Surrogate-model predictions for possibly hypothetical materials:

Calculations on fcc Au(111)/tetragonal Ca4As2O(001) with ML-r2SCAN+rVV10 with HSE06 band edges (remark: this method failed a lab check) yield a ΦBn of 0.9 eV.